Approximate values: calculated results with some random noise added.

Applied to Sn migration by the interstitial mechanism in ZrSiO4 (I41/amd, zircon-type, charge +4) (remark: In r2SCAN a form with the displaced host atom further from the guest, or the host further rearranged, lies up to 0.6 eV below the lowest compact form), approximate r²SCAN gives the migration barrier along [0 0 1] as about 0.18 eV.
Based on approximate r²SCAN, the upper-bound migration barrier for 3D percolation for H$_{i}$ diffusion in wurtzite GaN (P6$_3$mc, hexagonal, singly positive) is estimated at 1.2 eV.
Entry for a Mg dopant on an Al site complexed with a N dopant on an O site in theta-Al$_2$O$_3$ (C2/m, monoclinic): approximate PBE0 (2+/+) double donor level above the valence band = about 1.08 eV.
With the approximate HSE06+SOC functional, the electron Schottky barrier shift Δφ$_{Bn}$ for Sb substituting for Si in plane 3 (site 2, 4 Si neighbors) at the a-Ti$_{0.62}$Si$_{0.38}$/Si interface, sample 2 works out to about -0.3 eV.
Approximate r2SCAN+rVV10 with HSE06 band edges conduction band offset ΔE$_c$ (positive if lower in the substrate) for Pnma ScAlO3(100) on P4/nmm Ba2OTe(001): 0.72 eV.
The E$_m$ in the (0 0 1) plane obtained with approximate r²SCAN for Na migration by the interstitial mechanism in WS2 (P63/mmc, bulk 2H, charge +1) (remark: r2SCAN's barrier changed by -0.16 eV from the smaller supercell to the larger, so it may not be converged in the cell's size) is 1.27 eV.
The value we adopt for the approximate HSE pair binding energy for neutral pair from neutral constituents (> 0 is attractive) of Mg on Zn's site next to a vacancy of In in InGaZnO4 (P2/m, an ordered alloy) (remark: the host may rearrange around Mg_Zn–v_In(0); Mg_Zn–v_In can rearrange into a lower defect; the host may rearrange around v_In(0)) is 0.08 eV.
For the (3+/2+) triple donor level above the valence band of a Si dopant on a Hf site complexed with a Ta dopant on a Hf site in HfO$_2$ (Pca2$_1$, orthorhombic) (remark: the host may rearrange around Si_Hf–Ta_Hf(+3)), approximate HSE yields about 0.46 eV.
Property: (-/2-) double acceptor level above the valence band; system: a Se dopant on an As site complexed with a Ga vacancy in zincblende GaAs; approximate HSE value: 0.69 eV.
Here the mean segregation energy ΔE$_{seg}$ per point defect for the Σ5(210) grain boundary of Cu doped interstitially with S at site 1 is given by approximate r²SCAN as -1.01 eV.
System: LaScO3/K0.5Na0.5SbO3 on KTa0.5Nb0.5O3(001); functional: approximate dielectric-dependent hybrid+SOC; valence band offset ΔE$_v$ (positive if lower in the second layer): 0.36 eV.
Here the three-dimensional migration energy for the Ge–vacancy pair moving on the Ga sublattice in zincblende GaP (F$\bar{4}$3m, cubic, doubly negative) is given by approximate HSE as 2.17 eV.
With the approximate PBE0 functional, the metastable (2+/+) double donor level above the valence band for an O vacancy in rutile GeO$_2$ works out to 3.2 eV.
The approximate r2SCAN with HSE06 band edges data give the hole injection barrier for VSi2 on GaP(001) (remark: this method failed a lab check: a barrier's change between two contacts on one III–V crystal; this method failed a lab check: a barrier's change between two nitrides or other such compounds on Si or Ge) as 1.04 eV.
The approximate r2SCAN (VASP, relaxed, force limit: 0.015, spin orbit: False) data give the electron Schottky barrier shift Δφ$_{Bn}$ for a-Ti$_{0.50}$(Si,Ge)0.50/Si$_{0.5}$Ge$_{0.5}$ (contact sample 2, dopant: Sb on Ge, plane 5, site 3, NN: 2 Ge, 2 Si) as -0.68 eV.
Evaluating the solute partitioning energy from silicon into Si$_{0.75}$Ge$_{0.25}$ for the Si$_{0.75}$Ge$_{0.25}$/Si(001) heterostructure with an interfacial Ge or Si atom replaced by Se (1.69×10¹⁴ per cm²) (remark: the alloy is an ordered stand-in) with approximate r²SCAN gives -0.02 eV.
In this work, the mean segregation energy ΔE$_{seg}$ per point defect for the Ru (10$\bar{1}$4) GB + S interstitial (site #1) at the approximate r2SCAN (Ansatz, relaxing) level is about -2.71 eV.
If you need the segregation energy relative to bulk silicon for the Si$_{0.5}$Ge$_{0.5}$/Si(110) heterostructure with an interfacial Ge or Si atom replaced by S (1.19×10¹⁴ per cm²) (remark: the alloy is an ordered stand-in), approximate HSE gives about -0.18 eV.
